Values estimated by a neural network for possibly hypothetical materials (not calculations)

With ML-r²SCAN, we obtain for rhombohedral V$_{3}$ON (R$\bar{3}$) an estimated band gap of 0.00 eV. With ML-r²SCAN, we obtain for orthorhombic Lu$_{7}$Ni$_{2}$Te$_{2}$ (Imm2) an estimated band gap of 0.00 eV. Calculations on YScO2(O2) (P21/m) with ML-r²SCAN+U yield an estimated band gap of 4.05 eV. With ML-r²SCAN+rVV10, we obtain for Mg(O2)Br2 (C2/m) an estimated band gap of 2.69 eV. Calculations on orthorhombic Hf$_{3}$CoB$_{3}$ (Cmcm) with ML-r²SCAN yield an estimated band gap of 0.00 eV. Calculations on orthorhombic NbCrIr$_{4}$ (Cmmm) with ML-r²SCAN yield an estimated band gap of 0.00 eV. Calculations on orthorhombic KHgCl$_{3}$ (Pnma) with ML-r²SCAN+rVV10 yield an estimated band gap of 2.84 eV. Calculations on tetragonal ZrSbRu$_{2}$Pt$_{7}$Rh (I4/mmm) with ML-r²SCAN yield an estimated band gap of 0.00 eV.